Properties predicted by machine learning for real and hypothetical materials (not calculations):

compound & space group & case & functional & remark & result \\
\hline
orthorhombic C$_6$HN$_2$OS$_4$ & Fdd2, #43 & S/H site exchange, charge: 0 & ML-r2SCAN & - & E$_f$ (close antisite pair) 0.70 eV \\
interface of Ba$_{0.5}$Pb$_{0.5}$Zr$_{0.5}$Ti$_{0.5}$O$_3$ with K$_{0.5}$Ag$_{0.5}$Nb$_{0.75}$Sb$_{0.25}$O$_3$, coherently strained to (001)-oriented Sr$_{0.5}$Pb$_{0.5}$TiO$_3$ & - & - & an ML model of a dielectric-dependent hybrid + spin-orbit coupling & this method failed a lab check & valence-band edge of Ba$_{0.5}$Pb$_{0.5}$Zr$_{0.5}$Ti$_{0.5}$O$_3$ above that of K$_{0.5}$Ag$_{0.5}$Nb$_{0.75}$Sb$_{0.25}$O$_3$ 0.64 eV \\
GaAlSnO5 & Cm & - & ML-r2SCAN & - & electronic part of the relative permittivity (ε$_{el}$) 3.51 \\
monoclinic TlKSiSeS$_2$ & C2/m, #12 & - & ML-HSE06 & - & predicted energy gap 2.88 eV \\
R$\bar{3}$m bismuth(01$\bar{1}$5)/P4/nmm BaFBr(001) & - & - & ML-r2SCAN+rVV10 with HSE06 band edges & this method failed a lab check & n-type Schottky barrier 2.11 eV \\
W(110) on Ta2O5(100) (B-type pentoxide structure) & - & - & ML-r2SCAN+rVV10 & this method failed a lab check & work of separation 1.93 J/m2 \\
orthorhombic Ru$_2$SnGaY$_4$Ba$_4$ & Immm, #71 & - & ML-r2SCAN & - & orientation-averaged linear expansion coefficient α(300 K) 12.4 ppm/K \\
a-Si$_{26.2}$La$_{12.3}$O$_{42.4}$N$_{19}$ & - & - & ML-r2SCAN & a learned potential made the glass & ε$_s$ 12.5 \\